Neural-network predictions for known or invented materials (not simulated directly).

K2PdH4(111) surface [P42/mnm, #136], from the bulk band edges
functional: ML-r2SCAN
ionization energy: 4.59 eV

VMo3S8 [P-3m1, #164], neutral S vacancy, S-rich
functional: ML-r2SCAN
formation energy: 2.42 eV